ML-r2SCAN+rVV10 predicts that C26H42Si2 in P-1, #2 has a ΔE_f of -0.10 eV atom⁻¹.

ML-r²SCAN gives Ca2(CN2)F2 in P-3m1 (remark: without LO-TO splitting) an ω_max(Γ) of 2166 cm-1.

ML-r2SCAN+rVV10 predicts that amorphous Hf45Ge34Ga21 oxide (remark: a learned potential made the glass) has a modulus of elasticity of 109 GPa.

ML-r2SCAN with HSE06 band edges gives chlorine substituting for oxygen in Cu3SiO5 in Pc, #7 (remark: further charges may be stable) a transition level ε(+/0) measured from the VBM of 2.13 eV.

ML-r²SCAN predicts that amorphous As54Al26Mg20 oxide (remark: a learned potential made the glass) has an energy of formation (E_form) of -2.43 eV atom⁻¹.

ML-r²SCAN gives Pd11Au7Ge2 in C2/m, #12 a bulk modulus of 164 GPa.

ML-r2SCAN+rVV10 gives Ca2Co3AgTe4F3 in Pmm2, #25 a ΔE_f of -1.49 eV atom⁻¹.

ML-r²SCAN predicts that the (213) surface of WRu40Si39 in I4/m has an electron work function of 4.85 eV.

ML-GGA-PBEsol gives Ru2NbGa in Fm-3m a room-temperature resistivity of 22.4 μΩ cm.

ML-r2SCAN with HSE06 band edges gives a tin monovacancy in Cu2SnO4 in P4122, #91 (under the most favorable growth conditions for the defect) (remark: further charges may be stable) a ΔH_f (E_F = E_VBM + E_g/2) of 4.42 eV.

ML-r2SCAN with HSE06 band edges predicts that an YNi3 contact on AlGaN2(10-10) (remark: this method failed a lab check) has a Schottky barrier to the conduction band of 2.11 eV.

ML-r2SCAN+rVV10 with HSE06 band edges gives a CsAu(110) [Pm-3m]/ZnTe(110) [F-43m] heterostructure a hole barrier from CsAu into ZnTe of -0.02 eV.

ML-r2SCAN+rVV10 predicts that amorphous S77Ge19Si4 (remark: a learned potential made the glass) has a formation energy relative to the pure elements of -0.21 eV atom⁻¹.

ML-HSE predicts that SrZnPH in P63/mmc, #194 has an estimated bandgap energy of 1.97 eV.

ML-r²SCAN gives a Ti5NbSi3(10-2) slab in C2/m, #12 an electron work function of 3.91 eV.

ML-HSE predicts that iron substituting for tantalum in ZnTaO3F in P-1, #2 (remark: further charges may be stable) has a transition level ε(+/0) measured from the VBM of 0.73 eV.